Approximate values from a learned model for real and hypothetical materials:

crystal	space group	case	functional	remark	result
Ni₃Mo/a-Al₂O₃, interfacial oxygen 4.5 nm⁻²	-	-	ML-r²SCAN	a learned potential made the glass; this method failed a lab check	effective metal work function 5.14 eV
Cs3SbF6	C2/m	-	ML-r²SCAN	-	formation energy per atom -2.79 eV atom⁻¹
Rb2SnSeS2	C2/m	(100) surface	ML-r2SCAN+rVV10	-	valence band maximum below the vacuum level 4.81 eV
Bi₂Y₄Sb	I4̄2d, no. 122	-	ML-r2SCAN+rVV10	-	bulk modulus K 64 GPa
Ga₅InTi₄	P4/m, no. 83	-	ML-r²SCAN	-	bulk modulus K 116 GPa
InGaRe	Fdd2, no. 43	-	ML-r2SCAN+rVV10	-	shear elastic modulus 71 GPa
HgAgBr₃	P4̄m2, no. 115	-	ML-r2SCAN+rVV10	-	shear elastic modulus 4.79 GPa
amorphous W57Pt20Si19N4	-	-	ML-r²SCAN	a learned potential made the glass	formation energy per atom 0.06 eV atom⁻¹